Pt2Mg [I4/mmm], (110) surface; ML-RPBE; RPBE-calculated hydrogen adsorption energy ΔE_H*: -0.5 eV